Task: estimate the ML-HSE06 result for KIn(SeO3)2 in Pnma.
Answer: high-frequency dielectric constant 3.0

Q: What does ML-HSE06, on the structure from HSEsol give for RbTlSb3F15 in R-3?
A: The electronic contribution to the relative permittivity at the HSE06 level is 2.2.

Task: estimate the ML-r2SCAN result for ZrSi<sub>2</sub>O<sub>6</sub> in C2/c, #15.
Answer: high-frequency dielectric constant 3.0

Task: estimate the ML-r2SCAN result for KAgAl<sub>2</sub>Te<sub>4</sub> in I-4, #82.
Answer: r2SCAN electronic dielectric constant 6.3